Rough figures, taken from calculations and perturbed at random

β-Ga2O3, N on O's site next to interstitial H / approximate HSE06 / binding energy in the neutral charge state: 3.48 eV
4H-silicon carbide, defect pair of F on the C site and vanadium on the Si site / approximate HSE / pairing energy (energy released on pairing) for E_F at the CBM: 1.81 eV
crystalline InGaZnO4, with Ga and Zn ordered in rows, Ga on Zn's site next to Zn on Ga's site / approximate HSE06 / E_B (neutral): 3.25 eV
diamond cubic Si, interstitial F next to interstitial F / approximate HSE06 / binding energy (positive if they attract) (between neutral defects): 1.79 eV
α-Al2O3, substitutional Zn on the Al site adjacent to the Ca-on-Al substitution / approximate HSE06 (remark: the host may rearrange around Ca_Al–Zn_Al(+2)) / pair binding energy for a Fermi level at the valence band's top: 0.62 eV
monoclinic HfO2, Ta atom occupying a Hf site next to an Y_Hf substitution / approximate HSE06 / binding energy with pair and constituents neutral: 4.19 eV
wurtzite GaN, cadmium on the gallium site beside aluminum substituting for gallium / approximate HSE06 / binding energy of the pair in charge state -1: -0.25 eV